Rough figures, taken from calculations and perturbed at random

monoclinic HfO2, C on O's site next to interstitial F | approximate HSE06 (remark: C_O–F_i(+5) can rearrange into a lower defect; C_O–F_i(+5) may not be converged; C_O–F_i can rearrange into a lower defect; the host may rearrange around C_O(+6); C_O(+6) may not be converged; F_i can rearrange into a lower defect) | fixed-charge binding energy (q = +5) 1.4 eV
zinc-blende SiC, B_Si-C_Si complex | approximate HSE06 | binding energy (positive if they attract) (Fermi level at the valence band's top) 0.74 eV